Estimated by a model fitted to DFT

formula & method & remark & result \\
\hline
Si-terminated W$_5$Si$_3$(110) covered by Ti(0001) & surrogate r2SCAN+rVV10 & this method has passed no lab check, and failed one on pairs that react & reversible work per unit area to separate the interface into two free surfaces 4.7 J/m^2 \\
Fm-3m Au(110) on R-3c Fe2O3(0001) & surrogate r2SCAN+rVV10 & this method failed a lab check: work of separation & work per unit area to separate the interface into two free surfaces 1.3 J/m^2 \\
cubic KMgF$_3$(100) deposited on cubic Si(110) & surrogate r2SCAN+rVV10 & - & work per unit area to separate the interface into two free surfaces 0.3 J/m^2 \\
P63/mmc WS2(0001) on Cmc21 Zn2PN3(100) & surrogate r2SCAN+rVV10 & - & work per unit area to separate the interface into two free surfaces 0.4 J/m^2 \\
tetragonal HgI$_2$(001) deposited on rhombohedral SrZrN$_2$(10-14) & surrogate r2SCAN+rVV10 & - & work per unit area to separate the interface into two free surfaces 0.5 J/m^2 \\
rhombohedral Ni$_3$S$_2$(10-11) deposited on tetragonal SnO(001) & surrogate r2SCAN+rVV10 & this method failed a lab check: work of separation & work per unit area to separate the interface into two free surfaces 0.6 J/m^2 \\
cubic LuPd(100) deposited on monoclinic Sr$_2$Ru$_3$O$_{10}$(100) & surrogate r2SCAN+rVV10 & - & work per unit area to separate the interface into two free surfaces 4.8 J/m^2 \\
anti-ThCr2Si2-type Gd$_2$BiO$_2$(001) deposited on C15 YNi$_2$(100) & surrogate r2SCAN+rVV10 & - & work per unit area to separate the interface into two free surfaces 2.4 J/m^2 \\
Fm-3m K2Te(110) on R-3m KNdS2(10-14) & surrogate r2SCAN+rVV10 & - & work per unit area to separate the interface into two free surfaces 0.3 J/m^2 \\
rutile IrO$_2$(100) deposited on tetragonal HgCdTe$_2$(100) [zincblende (110)] & surrogate r2SCAN+rVV10 & this method failed a lab check: work of separation & work per unit area to separate the interface into two free surfaces 1.3 J/m^2 \\
monoclinic ZrTe$_3$(001) deposited on tetragonal SnO$_2$(100) & surrogate r2SCAN+rVV10 & this method failed a lab check: work of separation & work per unit area to separate the interface into two free surfaces 0.4 J/m^2 \\
Zn(0001) on Ca-ended CaTiO3(010) (orthorhombic perovskite structure) & surrogate r2SCAN+rVV10 & this method failed a lab check: a work of adhesion's change between two substrates & reversible work per unit area to separate the interface into two free surfaces 0.7 J/m^2 \\